Estimated by a model fitted to DFT

4H-SiC in P63mc, Cl on C's site next to Hf on Si's site by estimated HSE -> E<sub>b</sub> (Cl<sub>C</sub>′ + Hf<sub>Si</sub><sup>×</sup> -> (Cl<sub>C</sub>-Hf<sub>Si</sub>)′, isolated defects minus complex) 0.91 eV